Surrogate-model predictions

[surrogate r²SCAN+rVV10] tetragonal ZnGeAs2(110) with an orthorhombic Cu3Al(001) overlayer (remark: this method failed a lab check: work of separation): work of separation W_sep = 1.5 J/m2
[surrogate r²SCAN+rVV10] P4/nmm BiOI(001) on I-42m Cu2ZnGeSe4(001): work of separation W_sep = 0.41 J/m2
[surrogate r²SCAN+rVV10] cubic CsBr(110) with an orthorhombic BaGeO3(001) overlayer: work of separation W_sep = 0.38 J/m2
[surrogate r²SCAN+rVV10] orthorhombic Bi2GeO5(110) with an orthorhombic Sr2Ge(001) overlayer: work of separation W_sep = 1.95 J/m2
[surrogate r²SCAN+rVV10] orthorhombic Nb2B3(010) with a hexagonal Ti3SiC2(0001) overlayer: work of separation W_sep = 4.24 J/m2
[surrogate r²SCAN+rVV10] Ir(111) on Mo-ended Mo3Si(001) (A15 structure) (remark: this method has passed no lab check, and failed one on pairs that react): work of separation W_sep = 4.31 J/m2
[surrogate r²SCAN+rVV10] cubic CaSe(100) with a cubic RuAl(100) overlayer (remark: this method failed a lab check: work of separation): work of separation W_sep = 1.97 J/m2
[surrogate r²SCAN+rVV10] hexagonal Zr(10-11) with a cubic LiZn(111) overlayer: work of separation W_sep = 1.99 J/m2
[surrogate r²SCAN+rVV10] TiSi2(111) [Fddd] with a tetragonal Ta2Ni(101) overlayer: work of separation W_sep = 5.4 J/m2
[surrogate r²SCAN+rVV10] rhombohedral InSe(0001) with a tetragonal BaSe3(101) overlayer: work of separation W_sep = 0.29 J/m2
[surrogate r²SCAN+rVV10] orthorhombic Ru2Si(001) with a TaN(10-10) [P-62m] overlayer: work of separation W_sep = 4.22 J/m2
[surrogate r²SCAN+rVV10] monoclinic Ga2O3(100) with an orthorhombic GaO2H(100) overlayer: work of separation W_sep = 0.64 J/m2